Estimates from a network trained on simulations (not simulated directly).

crystal & symmetry & functional & static dielectric constant \\
\hline
ZrMnO$_4$ (zirconium manganese oxide) & C2/m & ML-PBEsol+U & 19 \\
La$_3$YS$_6$ (lanthanum yttrium sulfide) & R3 & ML-r²SCAN & 15 \\